Calculated results with some random noise added

bixbyite In2O3, F_i defect adjacent to C at a site normally held by O by approximate HSE06 (remark: C_O–F_i(+2) can rearrange into a lower defect; at or just beyond a band edge in HSE06) => transition level above valence band (+2/0) 3.06 eV
4H-SiC (space group P63mc), C vacancy by approximate HSE06 => transition level above valence band (+2/+1) 1.57 eV